Estimates, from a fitted model

For each compound: ML-estimated out-of-plane lattice constant [Å]; ML-estimated melting point [K]
Hg$_2$Sn$_2$Sc (P4$_2$/mnm) 6.74, 844
AuK$_3$S$_2$ (R-3c) 13.48, 1003
Ni$_2$Ga$_2$Ce (P4/nmm) 9.09, 1295
In$_8$Ba$_8$O$_{23}$ (I4/mmm) 14.54, 1803
Zn$_3$Ga$_7$Yb (R-3c) 11.33, 838
Ba$_{0.73}$K$_{0.27}$Fe$_2$P$_2$ (I4/mmm) 13.38, 1563
Nb$_3$Mg$_2$Na$_2$O$_{10}$ (I4/mmm) 17.10, 1643
Tm1.92Tb0.08Ni1.78In (P4/mbm) 4.466, 1372
Au$_3$Ni$_5$ (P6$_3$/mcm) 7.80, 1377
BaY0.9Gd0.1Mn2O5 (P4/nmm) 8.24, 1930
Pt$_{17}$Nd$_2$ (P6$_3$/mmc) 5.55, 2066
Mn$_{0.7}$Cu$_{0.3}$SbF$_6$ (R-3) 16.58, 713
Bi$_5$TaPd$_3$ (P6$_3$/mcm) 8.52, 902
PdZn$_3$Sm$_4$Ba$_4$O$_{15}$ (P6$_3$mc) 6.07, 1779
CoFeNa$_2$O$_4$ (R-3m) 18.14, 1584
BiGa$_2$Sb$_3$O$_{12}$ (P6$_3$/m) 7.77, 1495
LaSb2IO4 (P4/mmm) 9.66, 1289
Fe$_{0.17}$Zr$_{0.4}$Sn$_{0.6}$Se$_2$ (P-3m1) 13.98, 1137
ZnSc$_2$Te$_4$ (I-4) 10.49, 1378
MnCo$_2$As$_{1.88}$V$_{0.12}$O$_8$ (R-3) 12.49, 1327
Co$_{10}$YGe$_2$ (I4/mmm) 7.02, 1476
CaCo$_{0.4675}$Ni$_{1.4025}$As$_2$ (I4/mmm) 11.29, 1358
YNa$_2$AgCl$_6$ (R-3) 19.56, 740
KFe$_{1.91}$Co$_{0.09}$As$_2$ (I4/mmm) 14.61, 1278
CrFeLa$_3$S$_7$ (P6$_3$) 6.36, 1715
KH$_3$C$_3$Sb$_3$FO$_3$ (R3m) 11.45, 633
Mn$_5$Sb$_6$H$_6$O$_{18}$ (P-3c1) 7.57, 957
RbTe3I6F (R-3) 14.18, 550
SbTlO$_2$ (R-3m) 11.29, 929
Nd4InSbSe9 (P4_32_12) 8.86, 1399
Sn$_3$CrLa (P6$_3$/mmc) 6.63, 1218
Cu$_2$ZnSn$_{0.64}$Ge$_{0.36}$Se$_4$ (I-4) 11.27, 1121